Estimates, from a fitted model

For each compound: ML-estimated highest zone-center phonon frequency [cm⁻¹]; ML-estimated thermal conductivity [W/(m K)]; ML-estimated Debye temperature Θ_D [K]; ML-estimated volume per atom [Å³]; ML-estimated compression modulus [GPa]
KMn4Br6Cl3 270, 0.89, 165, 27.5, 19.7
Ho6MgH2O11 1300, 1.76, 410, 11.89, 142
rubidium bismuth copper sulfide Rb2BiCu2S4 [P42/mcm] 330, 0.74, 206, 24.7, 30.3
RbNaTeO4 800, 1.78, 291, 16.55, 42.4
Eu2CaO4 550, 3.74, 382, 14.56, 123
Tb5Sb3Cl 220, 3.75, 221, 26.1, 72
yttrium scandium aluminum oxide YSc3Al4O12 790, 5.1, 771, 9.71, 213
dysprosium vanadium selenide DyVSe4 320, 1.56, 206, 24.0, 51
K3As2Br9 250, 0.444, 148, 33.2, 14.0
CsHF3 1500, 0.85, 137, 18.23, 13.0
yttrium copper nickel oxide Y2CuNiO5 690, 3.69, 431, 12.19, 136
indium nickel tantalum oxide InNi2TaO6 760, 4.92, 469, 10.94, 191
SrH2Br2O5 1700, 1.19, 249, 14.70, 32.0
sodium indium telluride Na3InTe3 200, 0.78, 148, 32.7, 17.5
NiS1.67Te0.33 400, 3.19, 337, 16.92, 72
Cu2S5Y2 380, 1.51, 294, 20.5, 68